Rough figures, taken from calculations and perturbed at random

| Compound | Space group | Case | Method | Remark | Result |
|---|---|---|---|---|---|
| diamond cubic Si | - | In on Si's site next to interstitial Co | approximate HSE06 | at or just beyond a band edge in HSE06 | energy of the +1/0 transition below the conduction band bottom 1.13 eV |
| monoclinic HfO2 | - | magnesium in place of one hafnium atom beside substitutional lanthanum on the hafnium sublattice | approximate HSE06 | the host may rearrange around La_Hf–Mg_Hf(+2); the host may rearrange around La_Hf(+1); the host may rearrange around Mg_Hf(+1) | pair binding energy at total charge +2 0.92 eV |
| monoclinic ZrO2 | - | missing oxygen atom beside a Ca_Zr substitution | approximate HSE06 | - | energy lowering upon pairing, Ca_Zr(-2) + v_O(0) → Ca_Zr–v_O(-2) 0.5 eV |
| wurtzite AlN | - | complex of S at a N site and Ti substituting for Al | approximate HSE06 | - | binding energy (positive if they attract) (S_N(+1) + Ti_Al(+1) → S_N–Ti_Al(+2)) -0.76 eV |
| β-Ga2O3 | - | C in interstitial configuration, q = 0 | approximate r2SCAN | - | rate-limiting migration barrier (along [0 1 0]) 1.33 eV |
| HfZrO4 | Pc | single Ga atom replacing Hf next to one Sr atom in place of a host Hf atom, an ordered alloy | approximate HSE06 | the host may rearrange around Ga_Hf–Sr_Hf(0) | complex binding energy, Ga_Hf(0) + Sr_Hf(0) → Ga_Hf–Sr_Hf(0) 0.85 eV |
| sapphire (Al2O3) | - | nearest-neighbor pair of Hf on the Al site and substitutional Hf on the Al sublattice | approximate HSE06 | - | binding energy (positive if they attract) (Fermi level at the valence band's top) -0.03 eV |
| α-quartz SiO2 | - | Zr on Si's site next to interstitial H | approximate HSE06 | - | location of ε(+1/-1) above the valence band edge 5.1 eV |